Surrogate-model predictions (not simulated directly):

ML-RPBE run on Fe2Co5Si in Pbam, (201) surface finished: adsorption energy of COOH by RPBE = -0.81 eV
an ML model of the study of adsorption in HSE06 (starting from r2SCAN's structures) run on ZrNb2Au2 in Pccm, (010) surface finished: adsorption energy of O by HSE06 = -1.66 eV